Machine-learning estimates, not calculations

alpha-SnO (P4/nmm), Fe on Sn's site next to La on Sn's site by ML-HSE06 → fixed-charge binding energy (q = +2) 0.03 eV